Values estimated by a neural network.

We ran ML-r2SCAN+rVV10 with HSE06 band edges on R-3m Ba3P2O8(0001) on I-43m Ca4Al6O13(100) and found that its valence offset (film less substrate) is 0.3 eV.
When a (0001)-oriented MgGa₇Te₁₆Mo₈ surface (space group P6/mmm, hexagonal) is calculated with ML-DFT-r2SCAN, the work function is 4.4 eV.
We ran ML-r2SCAN+rVV10 on Cu₂CdSiTe₄(001) (I4̄2m) deposited on GeSe(100) (Pnma) (remark: this method failed a lab check) and found that its work of separation is 0.4 J/m².
We ran ML-DFT-HSE06 on a (111̄)-oriented Ra₂Pd(PO₄)₂ surface (space group C2/m, monoclinic) (from the bulk band edges) and found that its ionization energy is 6.1 eV.